Estimates for ideal, clean interfaces

## cubic Cu₃Au(111)/orthorhombic RuAs₂(001) junction
estimated r²SCAN+rVV10 results
remark: this method failed a lab check: work of separation
work of separation: 2.28 J/m²

## tetragonal CoPt(001)/body-centered cubic Na(100) junction
estimated r²SCAN+rVV10 results
work of separation: 1.95 J/m²

## Pnma MoO3(100) on Fd-3m Si(100)
estimated r²SCAN+rVV10 results
work of separation: 3.74 J/m²

## Al(001) deposited on Si-terminated W₅Si₃(110)
estimated r²SCAN+rVV10 results
remark: this method has passed no lab check, and failed one on pairs that react
work of separation: 2.1 J/m²

## orthorhombic MoO₃(100)/cubic CdF₂(111) junction
estimated r²SCAN+rVV10 results
work of separation: 0.18 J/m²

## tetragonal CuAu(001)/cubic Cu₃Au(110) junction
estimated r²SCAN+rVV10 results
work of separation: 3.41 J/m²

## tetragonal Y₂BiO₂(101)/MAX-phase Zr₂InN(0001) junction
estimated r²SCAN+rVV10 results
work of separation: 2.33 J/m²

## face-centered cubic Ag(110)/orthorhombic ZrGeTe₄(010) junction
estimated r²SCAN+rVV10 results
remark: this method failed a lab check: work of separation
work of separation: 0.76 J/m²

## SiO₂(001) (P4₁2₁2)/cubic Ar(110) junction
estimated r²SCAN+rVV10 results
work of separation: 0.11 J/m²

## fcc Cu(100)/ε-GaSe(0001) junction
estimated r²SCAN+rVV10 results
remark: this method failed a lab check: work of separation
work of separation: 0.73 J/m²

## P4/nmm PrSF(001) on I-42d MgGeP2(110)
estimated r²SCAN+rVV10 results
work of separation: 0.7 J/m²

## Ni(001) deposited on Mo-terminated Mo₃Si(001)
estimated r²SCAN+rVV10 results
remark: this method has passed no lab check, and failed one on pairs that react
work of separation: 4.14 J/m²

## orthorhombic Rb₂PtS₂(011)/orthorhombic CaH₂(001) junction
estimated r²SCAN+rVV10 results
work of separation: 0.81 J/m²

## cubic HoTl(100)/cubic Nb₃Pt(111) junction
estimated r²SCAN+rVV10 results
work of separation: 3.63 J/m²

## hexagonal Zr₅Ge₃(0001)/hexagonal Nb₂GaC(0001) junction
estimated r²SCAN+rVV10 results
work of separation: 4.12 J/m²

## tetragonal Zr₂Si(101)/orthorhombic Pt₂Ge₃(100) junction
estimated r²SCAN+rVV10 results
work of separation: 3.75 J/m²

## cubic FeNi₃(111)/hexagonal MnBi(10-10) junction
estimated r²SCAN+rVV10 results
work of separation: 2.31 J/m²

## cubic ZnGa₂O₄(110)/cubic SnF₃(110) junction
estimated r²SCAN+rVV10 results
work of separation: 1.29 J/m²

## tetragonal Ir₃Si(101)/trirutile MgSb₂O₆(001) junction
estimated r²SCAN+rVV10 results
remark: this method failed a lab check: work of separation
work of separation: 2.71 J/m²

## Pm-3m PdCu3(110) on Fm-3m YB12(111)
estimated r²SCAN+rVV10 results
work of separation: 3.85 J/m²

## cubic LaTe(100)/B2 ThTe(110) junction
estimated r²SCAN+rVV10 results
work of separation: 0.94 J/m²

## orthorhombic WTe₂(001)/face-centered cubic Ag(100) junction
estimated r²SCAN+rVV10 results
work of separation: 0.85 J/m²

## hexagonal Nb₃Se₄(10-10)/triclinic Mg₂V₂O₇(001) junction
estimated r²SCAN+rVV10 results
remark: this method failed a lab check: work of separation
work of separation: 1.12 J/m²

## rhombohedral SrCN₂(01-12)/orthorhombic CaZrO₃(100) junction
estimated r²SCAN+rVV10 results
work of separation: 1.29 J/m²

## cubic ScPd₃(100)/trigonal CaMg₂Sb₂(0001) junction
estimated r²SCAN+rVV10 results
remark: this method failed a lab check: work of separation
work of separation: 1.93 J/m²

## Os(0001) deposited on Pb-terminated PbTiO₃(100)
estimated r²SCAN+rVV10 results
remark: this method failed a lab check: a work of adhesion's change between two substrates
work of separation: 1.07 J/m²

## L12 TmIn₃(110)/hexagonal LiO(11-20) junction
estimated r²SCAN+rVV10 results
remark: this method failed a lab check: work of separation
work of separation: 3.23 J/m²

## cubic TmAu(110)/trigonal TiSe₂(0001) junction
estimated r²SCAN+rVV10 results
work of separation: 1.7 J/m²

## trigonal IrGe₄(0001)/trigonal BaMg₂Sb₂(0001) junction
estimated r²SCAN+rVV10 results
remark: this method failed a lab check: work of separation
work of separation: 1.14 J/m²

## Ce(111) deposited on PdSi(111)
estimated r²SCAN+rVV10 results
remark: this method has passed no lab check, and failed one on pairs that react
work of separation: 2.95 J/m²

## body-centered cubic Li(100)/TiSi₂(010) (Fddd) junction
estimated r²SCAN+rVV10 results
work of separation: 1.87 J/m²

## D0a Cu₃Al(021)/cubic SrF₂(111) junction
estimated r²SCAN+rVV10 results
remark: this method failed a lab check: work of separation
work of separation: 0.57 J/m²